Machine-learning estimates, not calculations

Cr migration by the vacancy mechanism in SiC (space group F-43m) (3C, on C's site, paired with a vacancy of C, charge +3) was studied in surrogate r2SCAN, where its migration barrier equals 5.89 eV.
Within ML-predicted r2SCAN, vacancy-mediated Cl diffusion on the O sublattice in monoclinic Al2O3 (space group C2/m, monoclinic) (θ-phase, -1 charge state) is found to have a migration barrier of 4.75 eV.